However they are worded, all statements below give machine-learned estimates of the named method's results, not calculations or measurements. Some random noise has been added.

Note that the surrogate DFT-r2SCAN relaxed film-substrate work of separation for Au (111) in contact with OsO$_2$ (110) across an interface containing 4.3 atoms of Ti per square nanometre (remark: not checked against measurements) is about 1.26 J m-2.
The value we adopt for the surrogate DFT-r2SCAN work of separation (relaxed separated slabs minus the joined interface, per unit area, with the impurity on its preferred side) of the Ag (111)-on-NiSi$_2$ (111) interface carrying 2.0 atoms/nm² of Si (remark: not checked against measurements) is 1.42 J m-2.
The surrogate DFT-HSE06 functional places the E_bind for neutral defects (positive means attraction) for Pd on Cd's site next to interstitial Ta in zinc-blende CdTe (F-43m) at 2.2 eV.
The surrogate DFT-HSE06 binding energy (positive = bound) for neutral pair from neutral constituents for As_Zn–H_i in wurtzite zinc monoxide is about 1.7 eV.
